Surrogate-model predictions

With surrogate HSE06, we obtain for the first-neighbour pair formed by substitutional O on the Si site and interstitial O in α-quartz SiO2 a binding energy of the complex formed via O_Si(0) + O_i(0) → O_Si–O_i(0) of 3.74 eV.

Calculations on interstitial Pd atoms, q = +3 in HfO2 (Pca21) (polar orthorhombic) with estimated HSE06 yield a migration enthalpy of 3.05 eV.